ML estimates (not simulated directly).

[ML-r²SCAN] a-Al2O3 with a largely disordered BaRu overlayer, interfacial oxygen 7 nm⁻² (remark: a learned potential made the glass): unrelaxed work of adhesion = 2.26 J m⁻²